Within ML-r2SCAN+rVV10, Rb₅LiO₂S (P4/mmm, No. 123) is found to have a predicted energy band gap of 1.17 eV.
ordered Cs₀.₅K₀.₅SH (Pm, No. 6) was studied in ML-r2SCAN+rVV10, where its effective mass (holes) equals 2.12 m0.
Y2FeCo3Si4 (C222) was studied in ML-r²SCAN, where its electrical resistivity at 300 K equals 13.5 μΩ-cm.
Within ML-r²SCAN, BaCu₂In (R3̄m, No. 166) (remark: without LO-TO splitting) is found to have a highest optical phonon frequency at Γ of 183 1/cm.
Within ML-r2SCAN+rVV10, the WCu₂Se₄ homobilayer (remark: this method failed a lab check) is found to have a work of separation of 0.311 J/m².
Within ML-r2SCAN with HSE06's shift, TiSe glass (atomic ratio Ti:Se = 9:91) (remark: a learned potential made the glass; this method failed a lab check) is found to have a predicted Tauc band gap of 1.39 eV.
CaMgMo₂As₂O₁₂ (P312, No. 149) was studied in ML-r2SCAN+U, where its bulk elastic modulus equals 117 GPa.
Within ML-r2SCAN+U, Na₃Dy₄Cu₂₄AuO₃₂ (Im3̄, No. 204) is found to have a bulk elastic modulus of 158 GPa.
Within ML-r²SCAN, RaSr₂Te₂Pt₂Pb (Cmmm, No. 65) (temperature: 300) is found to have a Tr(κL)/3 of the isotopically pure material at 300 K (BTE, r2SCAN functional) of 0.95 W/(m K).
Within ML-HSE06, a Be-on-Se antisite (BeSe) in ordered BeTe₀.₂₅Se₀.₇₅ (P4̄3m, No. 215) (remark: further charges may be stable) is found to have a transition level ε(1+/0) measured from the VBM of 1.74 eV.
cubic perovskite RbSrCl₃ was studied in ML-r2SCAN+rVV10 (remark: without LO-TO splitting), where its highest optical phonon frequency at Γ equals 245 1/cm.
BaIrP (100) (P2₁3, No. 198) was studied in ML-r2SCAN+rVV10, where its electron work function equals 2.78 eV.
Ac₂MgTiS₆ (C2/m, No. 12) was studied in ML-r²SCAN, where its me* equals 1.22 m0.
Within ML-HSE06 on a learned potential's paths, Lu vacancy hopping in LuNb₃O₉ (P2₁/m, No. 11) (ion charge: 3, path: the easiest) is found to have an E_mig of 3.23 eV.
LaTb₄GaH₄ (P3̄m1, No. 164) was studied in ML-PBEsol (remark: 4f levels left out), where its predicted energy band gap equals 0.00 eV.
the NiSi(001)/YCuS₂(100) contact was studied in ML-r2SCAN+rVV10 with HSE06 band edges (remark: this method failed a lab check), where its barrier height ΦBn equals 0.98 eV.
Zn2Zr3Sb3 (P63/mcm) was studied in ML-r2SCAN+rVV10, where its predicted energy band gap equals 0.00 eV.
amorphous Si35Te46Se19 was studied in ML-r2SCAN+rVV10 (remark: a learned potential made the glass), where its formation energy equals -0.09 eV atom⁻¹.
Zr₂₆.₉Sr₄.₈Ta₂.₈O₆₅.₅ glass was studied in ML-r2SCAN+rVV10 (remark: a learned potential made the glass), where its formation energy equals -3.59 eV atom⁻¹.
Within ML-r²SCAN, the strontium–calcium anti-site defect pair in Sr₂CaPd₃O₆ (Fmmm, No. 69) (charge: 0) is found to have a total energy change on exchanging the positions of two nearby atoms of 0.51 eV.
Within ML-r2SCAN with HSE06 band edges, the interface between Hf₃Rh₅ and Ge(100) (remark: this method failed a lab check) is found to have a barrier height ΦBn of 0.55 eV.
Within ML-r2SCAN+rVV10, Ta₂₀.₄Ti₉.₆O₇₀.₁ glass (remark: a learned potential made the glass) is found to have a Young's modulus of 97 GPa.
Within ML-r2SCAN+U, Na₂UH₆ (P4₁, No. 76) is found to have a formation energy per atom of -0.37 eV atom⁻¹.
Within ML-r2SCAN and r2SCAN+rVV10, ordered Mg₀.₂₅Hg₀.₂₅Zn₀.₅S (I4̄2m, No. 121) is found to have an optical dielectric constant of 5.49.
Pr₂MnTiO₆ (P2₁/c, No. 14) was studied in ML-r2SCAN+U, where its me* equals 3.9 m0.
Within ML-r²SCAN, non-crystalline NiAlHf (atomic ratio Ni:Al:Hf = 47:31:22) (remark: a learned potential made the glass) is found to have a gravimetric density of 8.87 g/cm^3.
Within ML-r²SCAN, amorphous Ge46Sc39Al15 oxide (remark: a learned potential made the glass) is found to have a formation energy of -2.79 eV atom⁻¹.
CaPd₂F₁₁ (I4/mcm, No. 140) was studied in ML-r²SCAN, where its formation energy per atom equals -1.91 eV atom⁻¹.
CaEr2S4 (Pnma) was studied in ML-r2SCAN+rVV10, where its effective mass (holes) equals 0.85 m0.
The (001) surface of Sr2Cu2TiS5 (C2/m) was studied in ML-r²SCAN, where its surface energy γ equals 0.47 J/m².
Be₂₆GeS₂₇ (F4̄3m, No. 216) (calculated at 300 K) was studied in ML-r2SCAN+rVV10, where its lattice thermal conductivity without isotope scattering equals 30.5 W/(m K).
Within ML-r²SCAN, the (021) surface of Y7CoS5 (Cmcm) is found to have a surface energy γ of 1.00 J/m².